Estimated by a model fitted to DFT

We ran ML-predicted r2SCAN+rVV10 on a Sr₃SiO(100)/scandium oxide (110) junction and found that its ideal work of separation is 1.1 J/m^2.

We ran ML-predicted r2SCAN+rVV10 on a monoclinic molybdenum dioxide (010)/tantalum diboride (0001) junction and found that its ideal work of separation is 3.6 J/m^2.

When a vanadium aluminum carbide (0001)/tungsten diphosphide (010) junction is calculated with ML-predicted r2SCAN+rVV10, the ideal work of separation is 3.8 J/m^2.

When a dicobalt silicide (101)/MgAg(110) junction is calculated with ML-predicted r2SCAN+rVV10, the ideal work of separation is 2.8 J/m^2.

We ran ML-predicted r2SCAN+rVV10 on a titanium(0001)/iron(100) junction and found that its ideal work of separation is 5.1 J/m^2.

We ran ML-predicted r2SCAN+rVV10 on a ZrPtGe(100)/chromium tetraboride (101) junction and found that its ideal work of separation is 4.1 J/m^2.

When a HoTl(110)/Pd₇Se₂(001) junction is calculated with ML-predicted r2SCAN+rVV10, the ideal work of separation is 3.2 J/m^2.

We ran ML-predicted r2SCAN+rVV10 on a molybdenum(100)/Ag₂SiS₃(001) junction (remark: this method failed a lab check: work of separation) and found that its ideal work of separation is 2.4 J/m^2.

We ran ML-predicted r2SCAN+rVV10 on an yttrium sesquicarbide (100)/BaNb₄O₆(001) junction and found that its ideal work of separation is 2 J/m^2.

When Fm-3m SrF2(111) on P-3m1 Nd2O2Se(0001) is calculated with ML-predicted r2SCAN+rVV10, the ideal work of separation is 1.4 J/m^2.

We ran ML-predicted r2SCAN+rVV10 on a hafnium tritelluride (001)/dirhodium phosphide (100) junction and found that its ideal work of separation is 2.3 J/m^2.

We ran ML-predicted r2SCAN+rVV10 on P63/mmc CuS(0001) on Cmcm TaB(010) and found that its ideal work of separation is 4 J/m^2.

We ran ML-predicted r2SCAN+rVV10 on a Ge₄As₂Te₇(0001)/bismuth oxide (101̄) junction and found that its ideal work of separation is 0.2 J/m^2.

When P-42m AgIn5Se8(001) on Fm-3m MgO(100) is calculated with ML-predicted r2SCAN+rVV10, the ideal work of separation is 0.5 J/m^2.

When Cr(110) on YB-ended YB2(11−21) (aluminium diboride structure) is calculated with ML-predicted r2SCAN+rVV10 (remark: this method has passed no lab check, and failed one on pairs that react), the ideal work of separation is 4 J/m^2.

When a Ti₅Te₄(110)/ytterbium(100) junction is calculated with ML-predicted r2SCAN+rVV10, the ideal work of separation is 1.3 J/m^2.

When P-3m1 Ta2C(0001) on P6/mmm TaB2(0001) is calculated with ML-predicted r2SCAN+rVV10, the ideal work of separation is 6.7 J/m^2.

When a diplatinum silicide (101)/silver indium sulfide (110) junction is calculated with ML-predicted r2SCAN+rVV10 (remark: this method failed a lab check: work of separation), the ideal work of separation is 1.4 J/m^2.

We ran ML-predicted r2SCAN+rVV10 on a TbHg(111)/CaMg₂Sb₂(0001) junction (remark: this method failed a lab check: work of separation) and found that its ideal work of separation is 1.3 J/m^2.

When Cu₃Au(111)/ceria(111) (fluorite type) is calculated with ML-predicted r2SCAN+rVV10 (remark: this method failed a lab check: a work of adhesion's change between two substrates), the ideal work of separation is 1.1 J/m^2.

When F-43m NbRuSb(110) on P-4m2 InGaSb2(100) [zincblende (110)] is calculated with ML-predicted r2SCAN+rVV10, the ideal work of separation is 2.2 J/m^2.

When a Hf₃Te₂(001)/Nb₃Al₂C(100) junction is calculated with ML-predicted r2SCAN+rVV10, the ideal work of separation is 1.3 J/m^2.

We ran ML-predicted r2SCAN+rVV10 on a SrAg₅(112̄1)/hafnium monosilicide (210) junction and found that its ideal work of separation is 1.9 J/m^2.

We ran ML-predicted r2SCAN+rVV10 on a ThRh₃(111)/SrSn(010) junction and found that its ideal work of separation is 2 J/m^2.

When V(110) on Ta2Si(112) (CuAl2 structure) is calculated with ML-predicted r2SCAN+rVV10 (remark: this method has passed no lab check, and failed one on pairs that react), the ideal work of separation is 4.7 J/m^2.

We ran ML-predicted r2SCAN+rVV10 on a nickel nitride (101̄1)/Nb₅B₆(010) junction and found that its ideal work of separation is 5.1 J/m^2.

We ran ML-predicted r2SCAN+rVV10 on a chromium dioxide (100)/silver chloride (100) junction (remark: this method failed a lab check: work of separation) and found that its ideal work of separation is 0.8 J/m^2.

When bismuth(0001)/titanium carbide (001) (rock salt type) is calculated with ML-predicted r2SCAN+rVV10 (remark: this method has passed no lab check, and failed one on pairs that react), the ideal work of separation is 0.6 J/m^2.

We ran ML-predicted r2SCAN+rVV10 on a TiRu(110)/potassium iodide (100) junction (remark: this method failed a lab check: work of separation) and found that its ideal work of separation is 0.6 J/m^2.

We ran ML-predicted r2SCAN+rVV10 on P42/mnm IrO2(101) on C2/m Y2Si2O7(010) (remark: this method failed a lab check: work of separation) and found that its ideal work of separation is 1.2 J/m^2.

We ran ML-predicted r2SCAN+rVV10 on a SrPd₅(101̄0)/PtCoO₂(011̄2) junction and found that its ideal work of separation is 1.9 J/m^2.

When a polonium(100)/sodium bromide (100) junction is calculated with ML-predicted r2SCAN+rVV10 (remark: this method failed a lab check: work of separation), the ideal work of separation is 0.3 J/m^2.